Surrogate-model predictions

3C-SiC (F-43m), N substituting for C next to Se substituting for C by ML-predicted HSE06 => neutral complex dissociation energy -0.11 eV
β-Ga2O3, first-neighbour pair formed by one In atom in place of a host Ga atom and As on the O sublattice by ML-HSE06 => binding energy (positive if they attract) (As_O(0) + In_Ga(0) → As_O–In_Ga(0)) -0.05 eV
α-quartz silicon dioxide, silver dopant on a silicon site adjacent to a vanadium interstitial by ML-estimated hybrid DFT (HSE06) => binding energy (positive if they attract) (between neutral defects) 8.02 eV
bixbyite In2O3 (Ia-3), Cu_In substitutional defect directly beside the H interstitial by estimated HSE06 => binding energy of the neutral pair 2.3 eV
InGaZnO4 (P2/m), K on Zn's site next to Re on Zn's site, an ordered alloy by surrogate HSE06 => binding energy associated with K_Zn(-1) + Re_Zn(+1) → K_Zn–Re_Zn(0) 0.42 eV
molybdenite (MoS2) (P63/mmc), Ni at an interstitial site directly beside the W_Mo substitutional defect by surrogate HSE06 => association energy for W_Mo(0) + Ni_i(0) → W_Mo–Ni_i(0) -0.05 eV
θ-Al2O3, Li substituting for Al next to interstitial Al by ML-estimated HSE06 => pair binding energy (Li_Al(-2) + Al_i(+3) → Li_Al–Al_i(+1)) 4.44 eV
silicon, complex of carbon on the silicon site and interstitial cobalt by surrogate HSE06 => pair binding energy (C_Si(0) + Co_i(0) → C_Si–Co_i(0)) 0.08 eV